Estimated by a model fitted to DFT

P63/mmc Ru(10-11) on Pm-3m LuPd(111) by ML-r2SCAN+rVV10 -> work of separation 3.7 J/m²
Mg (101̄0)/Ta₃N₅ (001) by ML-r2SCAN+rVV10 (remark: this method failed a lab check: work of separation) -> work of separation 2 J/m²
Fe (111)/Ti (0001) by ML-r2SCAN+rVV10 -> work of separation 5.3 J/m²
Te (101̄0)/LaYO₃ (001) by ML-r2SCAN+rVV10 -> work of separation 0.7 J/m²